LaCu3In2 (P6/mmm), (21-32) surface
functional: ML-DFT (r2SCAN)
vacuum work function: 3.67 eV